Surrogate-model predictions

formula, symmetry, case, functional, binding energy (positive if they attract) (C_N(-1) + Co_i(+1) → C_N–Co_i(0)) [eV]
wurtzite gallium nitride, "P6₃mc, No. 186", C-Co pair (C(N)–Coᵢ), surrogate DFT-HSE06, 0.88